Estimated by a model fitted to DFT

* Pd(001) in contact with KCl(110): surrogate r²SCAN+rVV10 (remark: this method failed a lab check: a work of adhesion's change between two substrates) work of separation 0.65 J/m²
* P63/mmc Tl(10-10) on R-3m LiCoO2(10-14): surrogate r²SCAN+rVV10 (remark: this method failed a lab check: work of separation) work of separation 0.76 J/m²
* cubic TmAu(100)/orthorhombic SrNbO<sub>3</sub>(010) interface: surrogate r²SCAN+rVV10 work of separation 2.34 J/m²
* Pm-3m SmRh(110) on P6/mmm SrPd5(0001): surrogate r²SCAN+rVV10 work of separation 3.58 J/m²